Estimates, from a fitted model

ML-estimated linear coefficient of thermal expansion [ppm/K]:
Ti(WO4)2 | -8
Ni0.6Co0.4Cr2O4 | 8
KRb2CuF5 | 24
Ga1.996Fe0.004SiO5 | 6.8
Mn3In13 | 17
Ca0.96Sc0.04 | 22
CaCu3Ti3.83Fe0.17O12 | 9
Zr(CuAs)2 | 13
Fe0.97Pd0.03C0.94 | 10
GeSn6O8 | 12
LiH3SeO5 | 27
In6SnSe10 | 13
CsY6Co4 | 15
Hf2InSe | 11
Ga6As | 15
Ti6GaSiC4 | 10